| formula | method | remark | form. energy [eV/atom] |
|---|---|---|---|
| glassy Sn–As–Te (24 at.% Sn, 7 at.% As and 69 at.% Te) | ML-r2SCAN+D3 | a learned potential made the glass | -0.01 |